rhombohedral Sc4RuAlTe2 (space group R-3m), (0001) slab
functional: ML-DFT (r2SCAN)
surface energy: 0.74 J/m²